# Surrogate-model predictions for possibly hypothetical materials (not simulated directly)

Formula & Symmetry & Case & Functional & Remark & Result \\
\hline
amorphous Si61Ta33Y6 oxide & - & - & ML-DFT (r2SCAN) & a learned potential made the glass & E$_{form}$ -2.97 eV atom⁻¹ \\
BaZrF6 & Cmme & F vacancy & ML-DD-RSH-CAM & further charges may be stable & (0/-) level relative to the valence band maximum 9.34 eV \\
intermetallic Y$_{3}$Os & Pnma & - & ML-DFT (r2SCAN) & - & formation energy -0.24 eV atom⁻¹ \\
(011)-oriented intermetallic Cr$_{3}$Rh$_{3}$Ir$_{2}$ surface & Immm & - & ML-DFT (r2SCAN) & - & r²SCAN adsorption energy of S -2.80 eV \\
magnesium beryllium oxide (Mg$_{2}$BeO$_{3}$) & Imm2 & $\mathrm{Al_{Mg}}$ defect & ML-DD-RSH-CAM & further charges may be stable & (+/0) level relative to the valence band maximum 7.50 eV \\
ZrIr$_{3}$(111)/Ru(0001) & - & - & ML-r2SCAN+rVV10 & this method failed a lab check & interfacial work of separation 5.83 J/m2 \\
ThCr4Al8 & I4/mmm & (101) surface & an ML model of the study of adsorption in HSE06+D4 (starting from r2SCAN's structures) & - & H$_{2}$O adsorption energy (HSE06+D4) -0.88 eV \\
K$_{4}$PtP$_{2}$S$_{8}$ & P-1 & $\mathrm{Se_{S}}$ defect & ML-hybrid DFT (HSE06) & further charges may be stable & (+/0) level relative to the valence band maximum 0.17 eV \\